Estimates, from a fitted model

# ML-estimated Debye characteristic temperature [K]; ML-estimated polycrystalline bulk modulus [gigapascals]; ML-estimated thermal conductivity [W/(m K)]
Pt₀.₇₄Mo₀.₂₆ 318 270 30.3
Hf3B2 369 170 26.8
Ba2Mo3(PO)2 315 100 5.5
Ba₀.₉₂Ni₄N₄.₅Sn₇.₅ 316 100 11.4
Pd₀.₉₂Ni₀.₀₈ 285 190 66
LuB₄Ga₅Ru₂Sn₂ 371 140 10.6
Cs7C3S2N3O11 173 23 0.69
Y2Se3 246 55 2.59
Cs₇Sn₂Cl₁₅ 124 11 0.452
RbC6 492 90 54
Ta0.67Fe1.33P 453 210 5.7
Rb₃AlH₅ 227 14 1.69
FeCoSn 323 130 13.6
PdRhNiI (Fm3̄m, no. 225) 195 100 16.7
Na₂Ti₂Sb₁.₈₈Bi₀.₁₂O 206 49 1.69
Se₃As 156 13 1.41
NdCu₂Se₂ 246 68 1.31
MgSb₃ 196 37 4.90
HfRu₂ 311 240 10.6
ZrPS 438 120 6.9
CeGa₂Sb₂ 231 62 2.96
ScTi₂Te 306 80 10.1
CuRh2Se3.65Te0.35 194 90 1.66
Re₃Ge₆.₉Ga₀.₁ 426 180 13.5
CsSe10 140 12 0.61
YSbAu 234 80 1.95
Mg₂S 438 53 37.9
GdAsO 307 100 3.49
I4/m Y4H4Rh 327 71 8.8
YMg₂V₂Ni₁₀ 408 160 10.3
Yb5Ru4 190 100 7.8
Ca₅.₅P₇Ni₈.₅ 420 110 17.4